Estimates for ideal, clean interfaces

Zr3O(10-11)/ZnGeP2(100) junction / surrogate r²SCAN+rVV10 (remark: this method failed a lab check: work of separation) / W_sep: 3.27 J/m²
NbRh3(100)/LaRh(010) junction / surrogate r²SCAN+rVV10 / W_sep: 2.88 J/m²
CrB(010)/Ti(0001) junction / surrogate r²SCAN+rVV10 / W_sep: 5.66 J/m²
YNi2(110)/ZnO2H2(001) junction / surrogate r²SCAN+rVV10 (remark: this method failed a lab check: work of separation) / W_sep: 1.99 J/m²
AlP(110)/BiAlO3(11-20) junction / surrogate r²SCAN+rVV10 / W_sep: 2.42 J/m²
Ca(110)/TmMg(100) junction / surrogate r²SCAN+rVV10 / W_sep: 1.58 J/m²
Tc(10-11)/AgCoO2(0001) junction / surrogate r²SCAN+rVV10 (remark: this method failed a lab check: work of separation) / W_sep: 3.04 J/m²
SrS2(112)/AlInAs2(100) [zincblende (110)] junction / surrogate r²SCAN+rVV10 / W_sep: 1.16 J/m²